Estimated by a model fitted to DFT

Task: estimate the ML-predicted r2SCAN+rVV10 result for Fe(110) on WO2(111) (tugarinovite structure) (remark: this method has passed no lab check, and failed one on pairs that react).
Answer: work of separation 2.58 J m-2

Task: estimate the ML-predicted r2SCAN+rVV10 result for delafossite PtCoO2 (0001) grown on tetragonal iron palladium (001).
Answer: work of separation 6.07 J m-2